Neural-network predictions for real and hypothetical materials:

At the ML-r2SCAN with HSE06 band edges level, In on Cd's site in Hg2CdZnS4 (I-42m) (remark: further charges may be stable) shows a transition level below conduction band (+1/0) of 0.0 eV.
According to ML-HSE, the H interstitial (H_{i}) in ordered LiTa0.25Nb0.75O3 (R3) (remark: further charges may be stable) has a transition level below conduction band (+1/0) of 0.8 eV.
According to ML-HSE, a Sb-on-In antisite (SbIn) in In2AlSb3 (I-4m2) (remark: further charges may be stable) has a transition level below conduction band (+1/0) of 0.3 eV.
At the ML-HSE level, Bi replacing Sn (BiSn) in Sn16O31 (Fmm2) (remark: further charges may be stable) shows a transition level below conduction band (+1/0) of 0.7 eV.
According to ML-r2SCAN with HSE06 band edges, Br replacing S (BrS) in As4OsPbS7 (I4/m) (remark: further charges may be stable) has a transition level below conduction band (+1/0) of 0.6 eV.
According to ML-HSE, O on N's site in ScN (Fm-3m) (remark: further charges may be stable) has a transition level below conduction band (+1/0) of 0.0 eV.
At the ML-DD-RSH-CAM level, an O-on-P antisite (OP) in Ba3(BO3)P (P63/mmc) (remark: further charges may be stable) shows a transition level below conduction band (+1/0) of 1.1 eV.
At the ML-r2SCAN with HSE06 band edges level, Se replacing S (SeS) in Na2S (Fm-3m) (remark: further charges may be stable) shows a transition level below conduction band (+1/0) of 3.2 eV.
At the ML-r2SCAN with HSE06 band edges level, the Li interstitial (Li_{i}) in Ga2O3 (R-3c) (remark: further charges may be stable) shows a transition level below conduction band (+1/0) of 0.0 eV.
At the ML-HSE level, Te on Ga's site in CaGa2O4 (P21/c) (remark: further charges may be stable) shows a transition level below conduction band (+1/0) of 1.3 eV.
According to ML-r2SCAN with HSE06 band edges, Bi on Tb's site in Tb3CuSiSe7 (P63) (remark: further charges may be stable; 4f levels left out) has a transition level below conduction band (+1/0) of 2.1 eV.
According to ML-HSE, Mn replacing Mg (MnMg) in MgSiAsP (Cc) (remark: further charges may be stable) has a transition level below conduction band (+1/0) of 1.8 eV.
At the ML-HSE level, an As interstitial (As_{i}) in ordered InAs0.5Sb0.5 (P-4m2) (remark: further charges may be stable) shows a transition level below conduction band (+1/0) of 0.0 eV.
At the ML-r2SCAN+rVV10 with HSE06 band edges level, Sc on Be's site in Cd3BeSe4 (P-43m) (remark: further charges may be stable) shows a transition level below conduction band (+1/0) of 0.0 eV.
At the ML-HSE level, Nd on Cd's site in HgCdO2 (R-3m) (remark: further charges may be stable; 4f levels left out) shows a transition level below conduction band (+1/0) of 0.0 eV.
According to ML-r2SCAN with HSE06 band edges, Se vacancy in Mg6SeS5 (C2/m) (remark: further charges may be stable) has a transition level below conduction band (+1/0) of 1.0 eV.
At the ML-r2SCAN+rVV10 with HSE06 band edges level, F replacing Te (FTe) in InSiTe3 (P-31m) (remark: further charges may be stable) shows a transition level below conduction band (+1/0) of 0.0 eV.
According to ML-r2SCAN with HSE06 band edges, P replacing C (PC) in B4C (Cm) (remark: further charges may be stable) has a transition level below conduction band (+1/0) of 0.7 eV.
At the ML-HSE level, Cr replacing Cu (CrCu) in ordered CuGa0.5Al0.5S2 (I-42m) (remark: further charges may be stable) shows a transition level below conduction band (+1/0) of 1.2 eV.
At the ML-HSE level, a C vacancy (VC) in RbC4P5 (P21/c) (remark: further charges may be stable) shows a transition level below conduction band (+1/0) of 2.0 eV.
At the ML-HSE level, Ta replacing Zr (TaZr) in ZrF4 (P21/c) (remark: further charges may be stable) shows a transition level below conduction band (+1/0) of 1.5 eV.
At the ML-HSE level, an O interstitial (O_{i}) in Ge3P3C2NO9 (P1) (remark: further charges may be stable) shows a transition level below conduction band (+1/0) of 4.0 eV.
At the ML-HSE level, Mg replacing Na (MgNa) in NaGaTeSe (Cc) (remark: further charges may be stable) shows a transition level below conduction band (+1/0) of 0.2 eV.
At the ML-DD-RSH-CAM level, Cl replacing S (ClS) in IrPS (P213) (remark: further charges may be stable) shows a transition level below conduction band (+1/0) of 0.4 eV.